Estimates, from a fitted model

Columns: ML-estimated rigidity [gigapascals]; ML-estimated linear thermal expansion coefficient [10⁻⁶/K]; ML-estimated enthalpy of formation from the elements [eV/atom]; ML-estimated atomic volume [Å³]
BaSr4EuSn3, 17.5, 19, -0.73, 38
Na4In2Si8O21 [P21/c], 38.0, 11, -2.82, 12.7
Ti2AlC0.54N0.46, 122, 8, -0.96, 13.4
Al2(CoGe)3, 75, 12, -0.30, 14.0
Mg0.9Zn0.1SeO3, 41.0, 16, -1.85, 12.7
Ti3Ge0.97Si0.03C2, 135, 9, -0.91, 12.2
Hf(CrO4)2, 31.4, 7.6, -2.20, 14.1
Ba3Ho2WS9, 27.5, 12, -1.95, 25